Learned estimates of DFT results for materials that may not exist

BaNiPdP in P-6m2; ML-r2SCAN; plasma frequency ωp 4.4 eV
trigonal IrGeLu in P3m1, #156; ML-r2SCAN; plasma frequency ωp 4.6 eV